Estimates from a network trained on simulations for materials that may not exist (not calculations).

[ML-r2SCAN+rVV10] triclinic Al5Hg4CsSe12 (space group P1, No. 1), (011)-oriented surface: surface energy γ = 0.47 J/m^2
[ML-r2SCAN+rVV10] amorphous Si59Ge34Hf7 oxide (remark: a learned potential made the glass): energy of formation = -2.58 eV per atom
[ML-DFT-r2SCAN] orthorhombic FeCu6TePt2Rh7 (space group Fmmm, No. 69): G-modulus = 70 GPa
[ML-r2SCAN+rVV10] a-Se73Li16S11 (remark: a learned potential made the glass): Young modulus = 16.0 GPa
[ML-r2SCAN+rVV10] tetragonal BiCaTe2F (space group P4/nmm, No. 129), at 300 K: lattice thermal conductivity without isotope scattering = 2.04 W m-1 K-1
[ML-r2SCAN+U] NaIrMo3O8 (space group P63mc): K0 = 157 GPa
[ML-DFT-r2SCAN] orthorhombic Pb3Al4Sn2 (space group Immm, No. 71): predicted band gap = 0.00 eV
[ML-DD-RSH-CAM] rhombohedral Cs2PbSe2O8 (space group R-3m, No. 166), Ta_Pb (remark: further charges may be stable): charge-state transition level (+1/0) referenced to the VBM = 4.86 eV
[ML-r2SCAN+rVV10] amorphous Al80Mn20 oxide (remark: a learned potential made the glass): density (d) = 3.64 g cm⁻³
[ML-r2SCAN+rVV10] amorphous La53Nb25Zr22 oxide (remark: a learned potential made the glass): density (d) = 5.76 g cm⁻³
[ML-HSE06 + spin-orbit coupling] In0.3125Ga0.6875Sb/Zn0.125Mg0.875S0.625Te0.375 interface, strained to InAs (001) (remark: this method failed a lab check): electron barrier from the first layer into the second layer = 0.56 eV
[ML-DFT-r2SCAN] monoclinic Ir3O7 (space group P2_1/c, No. 14), V_O^0, O-rich: formation enthalpy = 2.76 eV
[ML-DFT-r2SCAN] CdSe(0001) covered by V5Si3: specific interfacial energy = 1.10 J/m^2
[ML-r2SCAN+rVV10 with HSE06 band edges] Ti2GaC(0001)/Bi2Se3O10(110) interface (remark: this method failed a lab check): electron injection barrier = 1.63 eV
[an ML model of a dielectric-dependent hybrid + spin-orbit coupling] β-Al1.5Ga0.5O3/β-Al0.5In0.25Ga1.25O3 interface, strained to β-Ga2O3 (001) (remark: this method failed a lab check): electron barrier from the first layer into the second layer = -1.07 eV
[ML-DFT-HSE06] monoclinic ScCa2BO6 (space group P2_1/c, No. 14), (111)-oriented surface, from the bulk band edges: E_vac − E_VBM = 6.95 eV
[ML-r2SCAN+U] monoclinic MoAlCa2O6 (space group P2_1/c, No. 14) (remark: without LO-TO splitting): highest phonon wavenumber at q = 0 (without LO–TO splitting) = 821 cm^-1
[ML-DFT-r2SCAN] orthorhombic Ni2Y3Ge7 (space group Cmmm, No. 65): formation energy from the elements = -0.62 eV per atom
[an ML model of a dielectric-dependent hybrid + spin-orbit coupling] NaSbO3/BaTiO3 interface, strained to BaTiO3 (001) (remark: this method failed a lab check): hole barrier from the first layer into the second layer = -0.83 eV
[ML-DFT-HSE06] tetragonal Al3LaAs4 (space group I-42m, No. 121): predicted band gap = 0.97 eV
[ML-r2SCAN with HSE06 band edges] tetragonal Sn2RuNiNb2 (space group I-42d, No. 122), N_Sn (remark: further charges may be stable): charge-state transition level (+1/0) referenced to the VBM = 0.19 eV
[ML-HSE06+D3] rhombohedral tellurium disulfide (space group R-3m, No. 166): εs = 119
[ML-DFT-r2SCAN] Ta2O5 (space group Pmmn), (001) surface: E_vac − E_VBM = 8.03 eV
[ML-r2SCAN+rVV10 with HSE06 band edges] CdSe (space group F-43m), N on Se's site (remark: further charges may be stable): charge-state transition level (0/-1) referenced to the VBM = 0.17 eV
[ML-DFT-HSE06] Th3RuTe2 (space group C2/m): predicted band gap = 0.00 eV
[ML-r2SCAN+U] orthorhombic Pt3B2O6 (space group Pnnm, No. 58): K0 = 125 GPa
[ML-HSE06 on a learned potential's paths] SrFeSbO5 (space group Pbam), Fe migration by the interstitial mechanism, charge: 3, path: the easiest: migration barrier Em = 1.24 eV
[ML-HSE06+D3] orthorhombic GaLaSe3 (space group Cmc2_1, No. 36): predicted band gap = 1.87 eV
[ML-r2SCAN+U] tetragonal MnCu2GeO4 (space group I-4, No. 82): formation energy from the elements = -1.33 eV per atom
[ML-r2SCAN+rVV10] tetragonal Cu2Tl2K2Se5S6 (space group P4/mmm, No. 123): K0 = 27.5 GPa
[ML-r2SCAN+rVV10 with HSE06 band edges] ScSbTe3 (space group Pnma), Co on Sc's site (remark: further charges may be stable): charge-state transition level (0/-1) referenced to the VBM = 0.39 eV
[ML-r2SCAN, from the Fermi surface] orthorhombic Ga3Co2La (space group Cmcm, No. 63): average plasma frequency = 2.08 eV